# A fitted model's guesses (not first-principles results)

Task: estimate the ML-hybrid DFT (HSE06) result for GeSiS3 (P-31m).
Answer: formation enthalpy -0.41 eV atom⁻¹

Task: estimate the ML-DFT (r2SCAN) result for a (210) slab of Mg3Pd2Ga (Fd-3m).
Answer: work function 3.87 eV

Task: estimate the ML-r2SCAN+rVV10 with HSE06 band edges result for the I-42m Cu2CdSiTe4(001)/F-43m AlSb(110) heterojunction.
Answer: ΔEv (film relative to the substrate) 0.15 eV

Q: What does ML-PBEsol+U, on the structure from r2SCAN give for BaScUGaSe3S3 (P21/c)?
A: The ion-clamped dielectric constant is 7.00.